Estimates from a network trained on simulations for real and hypothetical materials (not calculations):

[ML-r2SCAN+rVV10 with HSE06 band edges] SnSe monolayer supported on TiS2 (remark: this method failed a lab check): n-type Schottky barrier height = 1.56 eV
[ML-r2SCAN+rVV10 with HSE06 band edges] MoSi2N4 monolayer supported on Sn(100) (remark: this method failed a lab check): n-type Schottky barrier height = 0.44 eV
[ML-r2SCAN+rVV10 with HSE06 band edges] WSi2N4 monolayer supported on PtTe (remark: this method failed a lab check): n-type Schottky barrier height = 1.73 eV
[ML-r2SCAN+rVV10 with HSE06 band edges] Bi2Se3 monolayer supported on Ru(10-11) (remark: this method failed a lab check): n-type Schottky barrier height = -0.52 eV
[ML-r2SCAN+rVV10 with HSE06 band edges] ZrS3 monolayer supported on Ti2CCl2 (remark: this method failed a lab check): n-type Schottky barrier height = 0.23 eV
[ML-r2SCAN+rVV10 with HSE06 band edges] α-In2Se3 monolayer (octahedral In down) supported on Au(110) (remark: this method failed a lab check): n-type Schottky barrier height = -0.49 eV
[ML-r2SCAN+rVV10 with HSE06 band edges] monolayer PtS2 on Cd(10-10) (remark: this method failed a lab check): n-type Schottky barrier height = 0.72 eV
[ML-r2SCAN+rVV10 with HSE06 band edges] PbI2 monolayer supported on RuO2(110) (remark: this method failed a lab check): n-type Schottky barrier height = 1.17 eV
[ML-r2SCAN+rVV10 with HSE06 band edges] ZrNCl monolayer supported on CuZn(110) (remark: this method failed a lab check): n-type Schottky barrier height = 0.26 eV
[ML-r2SCAN+rVV10 with HSE06 band edges] MoSSe monolayer (S side down) supported on Au(100) (remark: this method failed a lab check): n-type Schottky barrier height = 0.51 eV
[ML-r2SCAN+rVV10 with HSE06 band edges] GaTe monolayer supported on Cd(0001) (remark: this method failed a lab check): n-type Schottky barrier height = 0.36 eV
[ML-r2SCAN+rVV10 with HSE06 band edges] monolayer HfSe2 on 1T-TaS2 (remark: this method failed a lab check): n-type Schottky barrier height = 0.46 eV
[ML-r2SCAN+rVV10 with HSE06 band edges] antimonene monolayer supported on Cu(100) (remark: this method failed a lab check): n-type Schottky barrier height = 0.74 eV
[ML-r2SCAN+rVV10 with HSE06 band edges] SnO monolayer supported on RuAl(110) (remark: this method failed a lab check): n-type Schottky barrier height = 1.87 eV
[ML-r2SCAN+rVV10 with HSE06 band edges] monolayer ZrNCl on RhTe2 (remark: this method failed a lab check): n-type Schottky barrier height = 0.50 eV
[ML-r2SCAN+rVV10 with HSE06 band edges] monolayer WS2 on Ag(100) (remark: this method failed a lab check): n-type Schottky barrier height = 0.49 eV
[ML-r2SCAN+rVV10 with HSE06 band edges] h-BN monolayer supported on ZrSiSe (remark: this method failed a lab check): n-type Schottky barrier height = 3.78 eV
[ML-r2SCAN+rVV10 with HSE06 band edges] monolayer WSi2N4 on Ni(100) (remark: this method failed a lab check): n-type Schottky barrier height = 0.42 eV
[ML-r2SCAN+rVV10 with HSE06 band edges] PbI2 monolayer supported on W(110) (remark: this method failed a lab check): n-type Schottky barrier height = 1.06 eV
[ML-r2SCAN+rVV10 with HSE06 band edges] GeSe monolayer supported on Sb(01-12) (remark: this method failed a lab check): n-type Schottky barrier height = 1.02 eV
[ML-r2SCAN+rVV10 with HSE06 band edges] Bi2Se3 monolayer supported on Pd(110) (remark: this method failed a lab check): n-type Schottky barrier height = -0.43 eV
[ML-r2SCAN+rVV10 with HSE06 band edges] Bi2Se3 monolayer supported on IrO2(110) (remark: this method failed a lab check): n-type Schottky barrier height = -0.23 eV
[ML-r2SCAN+rVV10 with HSE06 band edges] monolayer SnS on Ru(0001) (remark: this method failed a lab check): n-type Schottky barrier height = 0.82 eV
[ML-r2SCAN+rVV10 with HSE06 band edges] SnS monolayer supported on VN(100) (remark: this method failed a lab check): n-type Schottky barrier height = 0.60 eV
[ML-r2SCAN+rVV10 with HSE06 band edges] ZrNCl monolayer supported on Co(0001) (remark: this method failed a lab check): n-type Schottky barrier height = 0.24 eV
[ML-r2SCAN+rVV10 with HSE06 band edges] PtTe2 monolayer supported on Pt(100) (remark: this method failed a lab check): n-type Schottky barrier height = 1.00 eV
[ML-r2SCAN+rVV10 with HSE06 band edges] GaTe monolayer supported on ZrSiS (remark: this method failed a lab check): n-type Schottky barrier height = 1.21 eV
[ML-r2SCAN+rVV10 with HSE06 band edges] ZrSe2 monolayer supported on Tl(0001) (remark: this method failed a lab check): n-type Schottky barrier height = 0.21 eV
[ML-r2SCAN+rVV10 with HSE06 band edges] GaTe monolayer supported on TiTe2 (remark: this method failed a lab check): n-type Schottky barrier height = 1.33 eV
[ML-r2SCAN+rVV10 with HSE06 band edges] ZrS2 monolayer supported on Co(0001) (remark: this method failed a lab check): n-type Schottky barrier height = 0.41 eV
[ML-r2SCAN+rVV10 with HSE06 band edges] h-BN monolayer supported on IrTe2 (remark: this method failed a lab check): n-type Schottky barrier height = 3.79 eV
[ML-r2SCAN+rVV10 with HSE06 band edges] GaSe monolayer supported on RhTe2 (remark: this method failed a lab check): n-type Schottky barrier height = 1.46 eV